Estimates, from a fitted model

For each compound: ML-estimated enthalpy of formation ΔH_f [eV per atom]; ML-estimated bulk modulus [GPa]; ML-estimated atomic volume [Å³]
EuOF (europium oxyfluoride) | -3.81 130 13.79
AgBO2 (silver metaborate) | -1.70 65 11.77
MoC (molybdenum monocarbide) | -0.19 350 10.25
Ti5N3 | -1.55 220 11.68
K2H2SO5 (space group No. 4) | -1.77 26 13.62
Rb2BaLu2Te5 | -1.59 27 37.3
La3Pd4 | -0.89 77 23.1
YAu4 (space group No. 74) | -0.54 120 18.80
Rb4P3 | -0.54 18 33.9
Ba3Sb2 (tribarium diantimonide) | -1.19 29 42.0
Eu2H3I | -1.05 28 19.47
B3H2 | -0.06 24 9.11
Ga3Pd2 | -0.62 120 15.97
La2AlP9 | -0.78 60 21.0
KRb2LaF6 | -3.53 31 21.0
Y0.8Yb0.2H1.92 | -0.74 75 11.81
Sn3Cr0.02W0.98O6 | -1.72 27 17.05
K6Ti3Sb2Br24 | -1.40 13 33.5
CsSc4NO9 | -3.01 120 13.25
CaNi3HgTe5 | -0.47 53 23.6
Sc3InO | -1.61 100 17.50
P2SiCu2H10O14 | -1.59 49 9.08
CdGa2Mo4W2O16 | -2.02 180 11.38
Ta3Mn (space group No. 71) | -0.08 220 16.49
Dy3Sb2Br15 | -1.48 15 34.2
FePTeSe2 | -0.25 32 24.1
IrS (iridium monosulfide) | -0.36 190 15.41
V3Cu5 | 0.07 150 12.56
Ni5N2 | 0.00 210 9.66
Ag2SiSe3 | -0.34 47 24.0
Ce0.63Y0.37O1.9 | -3.82 180 13.30
Al2BiCu | -0.03 66 21.0